Surrogate-model predictions

| Compound | Space group | System | Method | Result |
|---|---|---|---|---|
| c-boron nitride | - | O replacing N neighboring Ga replacing N | ML-HSE06 | association energy (energy released on pairing) for neutral defects 3.44 eV |
| diamond (carbon) | - | substitutional Sc impurity neighboring a substitutional As impurity | ML-HSE06 | association energy (energy released on pairing) for (As_C-Sc_C)^{+} from As_C^{+} + Sc_C^{0} 0.44 eV |
| HZO | Pc, no. 7 | interstitial Li neighboring Ga replacing Hf, an ordered alloy | ML-estimated HSE06 | association energy (energy released on pairing) for neutral defects 5.15 eV |
| 4H-silicon carbide | - | interstitial Co neighboring F replacing C | estimated HSE06 | association energy (energy released on pairing) for neutral defects 2.41 eV |
| m-zirconium dioxide | - | interstitial H neighboring Ba replacing Zr | ML-estimated HSE06 | association energy (energy released on pairing) for (Ba_Zr-H_i)^{-} from Ba_Zr^{2-} + H_i^{+} 0.71 eV |
| 2H-tungsten diselenide | - | W-site vacancy neighboring Si replacing Se | ML-predicted HSE06 | association energy (energy released on pairing) for (Si_Se-V_W)^{2-} from Si_Se^{-} + V_W^{-} 1.19 eV |
| wurtzite aluminum nitride | P63mc, no. 186 | Zn replacing Al neighboring As replacing N | ML-estimated HSE06 | association energy (energy released on pairing) for Fermi energy at the conduction band edge 0.24 eV |
| tetragonal STO | I4/mcm, no. 140 | B replacing Ti neighboring Ag replacing Ti | ML-HSE06 | association energy (energy released on pairing) for (Ag_Ti-B_Ti)^{4-} from Ag_Ti^{3-} + B_Ti^{-} 0.15 eV |
| alpha-quartz SiO2 | P3221 | Sb on Si's site next to Zr on Si's site | ML-estimated HSE06 | association energy (energy released on pairing) for Fermi energy at mid-gap 0.08 eV |
| cubic Sc2O3 | Ia-3 | Y on Sc's site next to Zr on Sc's site | ML-estimated HSE06 | association energy (energy released on pairing) for (Y_Sc-Zr_Sc)^{+} from Y_Sc^{0} + Zr_Sc^{+} 0.06 eV |
| bixbyite indium(III) oxide | Ia-3, no. 206 | W replacing In neighboring S replacing O | ML-estimated HSE06 | association energy (energy released on pairing) for neutral defects -0.03 eV |
| cubic gallium antimonide | - | Ga-site vacancy neighboring S replacing Sb | estimated HSE06 | association energy (energy released on pairing) for (S_Sb-V_Ga)^{-} from S_Sb^{+} + V_Ga^{2-} 1.01 eV |
| zinc blende GeSi | F-43m, no. 216 | Se replacing Ge neighboring a Ge-on-Si antisite, an ordered alloy | ML-HSE06 | association energy (energy released on pairing) for Fermi energy at the conduction band edge 0.61 eV |
| germanium-I | - | interstitial Li neighboring interstitial Li | ML-estimated HSE06 | association energy (energy released on pairing) for Fermi energy at the conduction band edge 0 eV |
| hafnia | Pca21, no. 29 | Si replacing Hf neighboring As replacing O | surrogate HSE06 | association energy (energy released on pairing) for Fermi level at the host's own trapped hole's level 2.21 eV |
| Si2N2O | Cmc21 | S on N's site next to interstitial Cu | surrogate HSE06 | association energy (energy released on pairing) for neutral defects 2.78 eV |
| wurtzite zinc oxide | P63mc, no. 186 | Sn replacing Zn neighboring C replacing O | estimated HSE06 | association energy (energy released on pairing) for (C_O-Sn_Zn)^{+} from C_O^{-} + Sn_Zn^{2+} 1.98 eV |
| 2H-molybdenum disulphide | P63/mmc, no. 194 | Te replacing S neighboring Ta replacing Mo | ML-predicted HSE06 | association energy (energy released on pairing) for (Ta_Mo-Te_S)^{-} from Ta_Mo^{-} + Te_S^{0} -0.02 eV |
| alpha-Al2O3 | R-3c | Si on Al's site next to interstitial Na | estimated HSE06 | association energy (energy released on pairing) for (Si_Al-Na_i)^{0} from Si_Al^{-} + Na_i^{+} 1.37 eV |
| beta-silicon nitride | - | Ca replacing Si neighboring Al replacing Si | ML-HSE06 | association energy (energy released on pairing) for (Al_Si-Ca_Si)^{+} from Al_Si^{0} + Ca_Si^{+} 0.78 eV |
| zinc blende gallium arsenide | - | interstitial F neighboring Si replacing Ga | ML-predicted HSE06 | association energy (energy released on pairing) for neutral defects 1.74 eV |
| rhombohedral LAO | R-3c, no. 167 | Sn replacing La neighboring C replacing O | ML-HSE06 | association energy (energy released on pairing) for (C_O-Sn_La)^{3+} from C_O^{2+} + Sn_La^{+} 1.52 eV |
| wurtzite GaN | P63mc | Nb on Ga's site next to S on N's site | ML-HSE06 | association energy (energy released on pairing) for (Nb_Ga-S_N)^{+} from Nb_Ga^{0} + S_N^{+} 0.38 eV |
| cubic cadmium telluride | - | Na replacing Cd neighboring Br replacing Te | surrogate HSE06 | association energy (energy released on pairing) for (Br_Te-Na_Cd)^{0} from Br_Te^{+} + Na_Cd^{-} 0.74 eV |
| B1 magnesium oxide | - | interstitial Mn neighboring As replacing O | surrogate HSE06 | association energy (energy released on pairing) for Fermi energy at mid-gap 1.93 eV |
| β-gallium(III) oxide | - | Fe replacing Ga neighboring Fe replacing Ga | estimated HSE06 | association energy (energy released on pairing) for Fermi energy at mid-gap 0.1 eV |
| diamond cubic Si | Fd-3m | Cl on Si's site next to Ge on Si's site | ML-HSE06 | association energy (energy released on pairing) for neutral defects 0.28 eV |
| α-quartz GeO2 | P3121 | Sr on Ge's site next to a vacancy of Ge | surrogate HSE06 | association energy (energy released on pairing) for (Sr_Ge-V_Ge)^{0} from Sr_Ge^{0} + V_Ge^{0} 3.91 eV |
| InGaZnO4 | P2/m | Cd on In's site next to F on O's site, an ordered alloy | ML-predicted HSE06 | association energy (energy released on pairing) for (Cd_In-F_O)^{0} from Cd_In^{-} + F_O^{+} 0.61 eV |
| cubic indium phosphide | F-43m, no. 216 | S replacing P neighboring Ga replacing P | surrogate HSE06 | association energy (energy released on pairing) for Fermi energy at mid-gap 0.26 eV |
| wurtzite beryllium oxide | P63mc, no. 186 | O-site vacancy neighboring C replacing O | ML-predicted HSE06 | association energy (energy released on pairing) for (C_O-V_O)^{5+} from C_O^{3+} + V_O^{2+} -2.58 eV |
| zinc blende ZnS | F-43m, no. 216 | Sr replacing Zn neighboring Ag replacing Zn | ML-HSE06 | association energy (energy released on pairing) for (Ag_Zn-Sr_Zn)^{-} from Ag_Zn^{-} + Sr_Zn^{0} 0.04 eV |